Surrogate-model predictions

Formula & Theory & Remark & Result \\
\hline
Ni3Sn4(20-1) covered by Hf5Al3N(0001) & ML-predicted r2SCAN+rVV10 & - & ideal work of separation (W_sep) 2.8 J m⁻² \\
nickel monoboride (110) covered by molybdenum monocarbide (10-11) & ML-predicted r2SCAN+rVV10 & - & ideal work of separation (W_sep) 5.2 J m⁻² \\
potassium tetrafluoroaluminate (001) covered by BaPd(010) & ML-predicted r2SCAN+rVV10 & this method failed a lab check: work of separation & ideal work of separation (W_sep) 0.2 J m⁻² \\
zirconium diselenide (0001) covered by SrMg2As2(0001) & ML-predicted r2SCAN+rVV10 & - & ideal work of separation (W_sep) 0.5 J m⁻² \\
molybdenum(110)/B-terminated tantalum diboride (0001) (aluminium diboride type) & ML-predicted r2SCAN+rVV10 & this method has passed no lab check, and failed one on pairs that react & separation work 4.8 J m⁻² \\
nickel monoboride (010) covered by vanadium phosphide (10-10) & ML-predicted r2SCAN+rVV10 & - & ideal work of separation (W_sep) 2.3 J m⁻² \\
I4/mcm Ta2Si(101) on P42/mnm MoO2(100) & ML-predicted r2SCAN+rVV10 & - & ideal work of separation (W_sep) 2.5 J m⁻² \\
strontium chloride (110) covered by copper(111) & ML-predicted r2SCAN+rVV10 & this method failed a lab check: work of separation & ideal work of separation (W_sep) 0.5 J m⁻² \\
hafnium diselenide (0001) covered by magnesium(10-11) & ML-predicted r2SCAN+rVV10 & this method failed a lab check: work of separation & ideal work of separation (W_sep) 0.6 J m⁻² \\
nickel monoaluminide (110)/strontium stannate (001) (orthorhombic perovskite type) & ML-predicted r2SCAN+rVV10 & this method failed a lab check: a work of adhesion's change between two substrates & separation work 2.1 J m⁻² \\
titanium aluminide (101)/ceria(110) (fluorite type) & ML-predicted r2SCAN+rVV10 & this method failed a lab check: a work of adhesion's change between two substrates & separation work 2.3 J m⁻² \\
perovskite calcium stannate (100) covered by trigonal silicon nitride (10-10) & ML-predicted r2SCAN+rVV10 & - & ideal work of separation (W_sep) 4.1 J m⁻² \\